amorphous SiO₂–HfO₂ dielectric stack incorporating a layer of Gd–Sc–O with cation fractions of 75% Gd and 25% Sc | ML-r²SCAN (remark: a learned potential made the glass; this method failed a lab check; the HfO2 is largely crystalline) | threshold shift -0.380 V
amorphous SiO₂–HfO₂ dielectric stack incorporating a layer of Dy–Lu–O with cation fractions of 75% Dy and 25% Lu | ML-r²SCAN (remark: a learned potential made the glass; this method failed a lab check; the HfO2 is largely crystalline) | threshold shift -0.346 V